Surrogate-model predictions for known or invented materials (not first-principles results)

ML-r²SCAN+rVV10 with HSE06 band edges run on WSe2(0001)/La2Si2O7(011) heterojunction finished: conduction band offset ΔE_c (positive if lower in La2Si2O7) = -4.77 eV
ML-r²SCAN+rVV10 with HSE06 band edges run on R-3m MgCN2(01-12) on P42/mnm MgF2(100) finished: conduction band offset ΔE_c (positive if lower in MgF2) = 0.06 eV
ML-r²SCAN+rVV10 with HSE06 band edges run on B(01-12)/NaErS2(10-14) heterojunction (remark: 4f levels left out) finished: conduction band offset ΔE_c (positive if lower in NaErS2) = 0.90 eV
ML-r²SCAN+rVV10 with HSE06 band edges run on C2/c Li3TaO4(010) on 6H SiC(0001)B finished: conduction band offset ΔE_c (positive if lower in SiC) = -0.01 eV
ML-r²SCAN+rVV10 with HSE06 band edges run on HfS2(0001)/Ba2OTe(001) heterojunction finished: conduction band offset ΔE_c (positive if lower in Ba2OTe) = -2.06 eV
ML-r²SCAN+rVV10 with HSE06 band edges run on MgO(100)/BaSrTi2O6(110) [perovskite (100)] heterojunction finished: conduction band offset ΔE_c (positive if lower in BaSrTi2O6) = 3.28 eV
ML-r²SCAN+rVV10 with HSE06 band edges run on BeSe(100)/Sr2ZrHfO6(100) (I4mm) [perovskite (110)] heterojunction, fit 2 finished: conduction band offset ΔE_c (positive if lower in Sr2ZrHfO6) = 0.26 eV
ML-r²SCAN+rVV10 with HSE06 band edges run on RuIn3(001)/BaO2(001) heterojunction finished: conduction band offset ΔE_c (positive if lower in BaO2) = -1.37 eV
ML-r²SCAN+rVV10 with HSE06 band edges run on CaTe(100)/BiInO3(100) heterojunction finished: conduction band offset ΔE_c (positive if lower in BiInO3) = 0.10 eV
ML-r²SCAN+rVV10 with HSE06 band edges run on ZnSiN2(010)/Bi2GeO5(100) heterojunction finished: conduction band offset ΔE_c (positive if lower in Bi2GeO5) = 1.95 eV
ML-r²SCAN+rVV10 with HSE06 band edges run on ZnAl2O4(110)/YAlO3(100) heterojunction finished: conduction band offset ΔE_c (positive if lower in YAlO3) = -0.82 eV
ML-r²SCAN+rVV10 with HSE06 band edges run on Rb2CaH4(001)/ilmenite-type CaSnO3(01-12) heterojunction finished: conduction band offset ΔE_c (positive if lower in CaSnO3) = 0.51 eV
ML-r²SCAN+rVV10 with HSE06 band edges run on SnO2(110)/HfSe3(001) heterojunction finished: conduction band offset ΔE_c (positive if lower in HfSe3) = -0.89 eV
ML-r²SCAN+rVV10 with HSE06 band edges run on CaCN2(01-12)/LiI(110) heterojunction finished: conduction band offset ΔE_c (positive if lower in LiI) = -0.55 eV
ML-r²SCAN+rVV10 with HSE06 band edges run on OsAs2(001)/CuGaSe2(110) heterojunction finished: conduction band offset ΔE_c (positive if lower in CuGaSe2) = 0.09 eV
ML-r²SCAN+rVV10 with HSE06 band edges run on K2SiF6(111)/MgTiO3(10-14) heterojunction finished: conduction band offset ΔE_c (positive if lower in MgTiO3) = 2.54 eV
ML-r²SCAN+rVV10 with HSE06 band edges run on GdAlO3(100)/LaCuO2(01-12) heterojunction, fit 2 (remark: 4f levels left out) finished: conduction band offset ΔE_c (positive if lower in LaCuO2) = 1.38 eV
ML-r²SCAN+rVV10 with HSE06 band edges run on Rb2HgO2(001)/BaSe(100) heterojunction finished: conduction band offset ΔE_c (positive if lower in BaSe) = -0.53 eV
ML-r²SCAN+rVV10 with HSE06 band edges run on Rh2O3(100)/tetragonal ZrO2(001) heterojunction finished: conduction band offset ΔE_c (positive if lower in ZrO2) = -0.79 eV
ML-r²SCAN+rVV10 with HSE06 band edges run on Bi2Se3(0001)/Ba2ZnN2(101) heterojunction finished: conduction band offset ΔE_c (positive if lower in Ba2ZnN2) = -1.71 eV
ML-r²SCAN+rVV10 with HSE06 band edges run on AlInAs2(001) [zincblende (100)]/TbPO4(110) heterojunction (remark: 4f levels left out) finished: conduction band offset ΔE_c (positive if lower in TbPO4) = -2.03 eV
ML-r²SCAN+rVV10 with HSE06 band edges run on Amm2 BaTiO3(100) on Pnma YAlO3(001) finished: conduction band offset ΔE_c (positive if lower in YAlO3) = -3.57 eV
ML-r²SCAN+rVV10 with HSE06 band edges run on DyCl3(010)/ZrSe2(0001) heterojunction (remark: 4f levels left out) finished: conduction band offset ΔE_c (positive if lower in ZrSe2) = 1.36 eV
ML-r²SCAN+rVV10 with HSE06 band edges run on YVO4(110)/Pr2O2Se(01-11) heterojunction (remark: 4f levels left out) finished: conduction band offset ΔE_c (positive if lower in Pr2O2Se) = -1.56 eV